Surrogate-model predictions

PtIn2(110)/Pt6Si5(001) junction by ML-predicted r²SCAN+rVV10 -> work of separation 2.4 J/m²